# Surrogate-model predictions for materials that may not exist (not first-principles results)

## BaO-terminated BaSnO3(001) covered by Mo(110)
ML-r2SCAN+rVV10 results
remark: this method failed a lab check
wetting angle: 137 degrees

## NiGe(011) covered by Ir(111)
ML-r2SCAN+rVV10 results
remark: this method failed a lab check
wetting angle: 85 degrees